Estimates for ideal, clean interfaces

With ML-r2SCAN+rVV10, we obtain for Fm-3m Al(110) on P21/m Ta2Se3(10-1) a W_sep of 0.76 J m-2.
With ML-r2SCAN+rVV10, we obtain for I4/mmm HfH2(112) on P-31m CdAs2O6(10-12) (remark: this method failed a lab check: work of separation) a W_sep of 2.76 J m-2.
With ML-r2SCAN+rVV10, we obtain for Bi₄Si₃O₁₂(110)/K₂S(110) a W_sep of 0.95 J m-2.
With ML-r2SCAN+rVV10, we obtain for Hf₅Ge₃(0001)/BaF₂(111) (remark: this method failed a lab check: work of separation) a W_sep of 1.39 J m-2.
With ML-r2SCAN+rVV10, we obtain for RuB₂(100)/Ag₂BaGeS₄(100) (remark: this method failed a lab check: work of separation) a W_sep of 1.46 J m-2.
With ML-r2SCAN+rVV10, we obtain for P4/nmm CaHI(001) on Fm-3m SrF2(110) a W_sep of 0.22 J m-2.
Calculations on In(001)/hexagonal Co(101̄1) with ML-r2SCAN+rVV10 yield a W_sep of 2.37 J m-2.
Calculations on Immm Ti3B4(001) on Pnma PdGe(101) with ML-r2SCAN+rVV10 yield a W_sep of 3.24 J m-2.
Calculations on monoclinic MoO₂(101̄)/InF₃(011̄2) with ML-r2SCAN+rVV10 (remark: this method failed a lab check: work of separation) yield a W_sep of 1.84 J m-2.
With ML-r2SCAN+rVV10, we obtain for ZrPtGe(100)/tetragonal ZrO₂(100) (remark: this method failed a lab check: work of separation) a W_sep of 2.71 J m-2.
With ML-r2SCAN+rVV10, we obtain for TiB(001)/Mo₂GaC(0001) a W_sep of 5.27 J m-2.
With ML-r2SCAN+rVV10, we obtain for CuAl(001)/Fe(100) a W_sep of 4.32 J m-2.
Calculations on TbHg(110)/Zr(101̄1) with ML-r2SCAN+rVV10 yield a W_sep of 2.74 J m-2.
Calculations on Pd(001) on SiO2(101) (α-cristobalite structure) with ML-r2SCAN+rVV10 (remark: this method failed a lab check: a work of adhesion's change between two substrates) yield a W_sep of 0.37 J m-2.
Calculations on Mo(100)/Ta₂Se₃(101̄) with ML-r2SCAN+rVV10 yield a W_sep of 2.12 J m-2.
With ML-r2SCAN+rVV10, we obtain for Hf(101̄0)/SrGa₄O₇(100) (remark: this method failed a lab check: work of separation) a W_sep of 3.59 J m-2.
With ML-r2SCAN+rVV10, we obtain for Fm-3m SrO(100) on Pm-3m Sr3BiN(110) a W_sep of 0.58 J m-2.
Calculations on Pm-3m MgAu(110) on P4/mmm PdHg(101) with ML-r2SCAN+rVV10 yield a W_sep of 1.96 J m-2.
Calculations on YGa₂(101̄1)/Pd₂Si(112̄1) with ML-r2SCAN+rVV10 yield a W_sep of 2.47 J m-2.
Calculations on NbIr₃(110)/SrNbO₃(010) with ML-r2SCAN+rVV10 yield a W_sep of 3.24 J m-2.
With ML-r2SCAN+rVV10, we obtain for Al(111) on C-ended Ti3AlC(001) (antiperovskite structure) (remark: this method has passed no lab check, and failed one on pairs that react) a W_sep of 2.69 J m-2.
With ML-r2SCAN+rVV10, we obtain for TiSi₂(010) [Cmcm]/MgSe(100) (remark: this method failed a lab check: work of separation) a W_sep of 1.05 J m-2.
Calculations on P63/mmc Ti3SiC2(0001) on R-3m Bi(0001) with ML-r2SCAN+rVV10 yield a W_sep of 2.04 J m-2.
Calculations on P6322 Ni3N(10-11) on P4/mbm Mo3B2(110) with ML-r2SCAN+rVV10 yield a W_sep of 5.39 J m-2.